Neural-network predictions for real and hypothetical materials (not first-principles results).

[ML-r2SCAN] tetragonal LaYNi4P4 [P4/mmm, no. 123]: C12 = 63 GPa
[ML-r2SCAN with HSE06 band edges] LaGa2/GaN(10-10) interface (remark: this method failed a lab check): hole barrier height = 2.25 eV
[ML-r2SCAN] triclinic As2S3 [P-1, no. 2]: c-axis hole effective mass = 1.08 m0
[ML-r2SCAN] Ba4In2S2O5 [P4/mbm]: E = 87 GPa